Neural-network predictions for materials that may not exist (not simulated directly)

Within ML-DFT (r2SCAN), monoclinic Pt2Te [C2/m, monoclinic] is found to have an interband ε2 (2 eV) of 21.4.
Within ML-DFT (r2SCAN), hexagonal Ti2N [P6_3/mmc, hexagonal] is found to have a highest phonon frequency of 641 cm-1.